| compound | symmetry | theory | 550 nm reflectance [%] |
|---|---|---|---|
| Rh5W3 | #65 | ML-r2SCAN | 66.0 |
| Ni2SrZn3 | #12 | ML-r2SCAN | 60.3 |
| Ag3Rh3Se8Sn | #166 | ML-r2SCAN | 44.6 |
| Au2PtSe4 | Imma | ML-r2SCAN | 47.0 |
| CaV3Se6 | P63/mcm | ML-r2SCAN | 33.1 |
| Al3Y3Zn | #12 | ML-r2SCAN | 47.1 |
| Fe12Ga6Zn | R-3 | ML-r2SCAN | 54.3 |
| As4FeW | #14 | ML-r2SCAN | 49.4 |
| AgCu2Mn | #225 | ML-r2SCAN | 54.0 |
| CuIrY2 | #38 | ML-r2SCAN | 52.5 |
| FeMo8Ni12Ru3 | #146 | ML-r2SCAN | 65.5 |
| Cu2Y3Zn3 | #189 | ML-r2SCAN | 54.8 |
| FeLa2Li3NiSb4 | #115 | ML-r2SCAN | 39.2 |
| Au3CaCo | #63 | ML-r2SCAN | 57.0 |
| ordered V3As0.5P3.5Ru4 | #174 | ML-r2SCAN | 57.1 |
| Al5Ce | #191 | ML-r2SCAN | 66.2 |
| CuSe4Si5 | #12 | ML-r2SCAN | 36.2 |
| Be2Cu5Ni2Pt3Si2 | #1 | ML-r2SCAN | 55.1 |
| DyHfSi | P4/nmm | ML-r2SCAN | 47.0 |
| CuLi2Mg2 | #166 | ML-r2SCAN | 65.6 |
| InLa2Pt3Si4 | #115 | ML-r2SCAN | 46.2 |
| AsBHf3 | #63 | ML-r2SCAN | 46.5 |
| Ba2AgRh3Sn4 | P-4m2 | ML-r2SCAN | 52.9 |
| Zr6PtTa2 | P-62m | ML-r2SCAN | 59.3 |